Estimated by a model fitted to DFT

ML-predicted HSE06 run on 4H-SiC, complex of a vanadium interstitial and a substitutional S impurity at the Si site finished: binding energy Eb for S_Si[0] + vanadium_i[0] → (S_Si-vanadium_i)[0] (energy cost of separating the pair) = 1.76 eV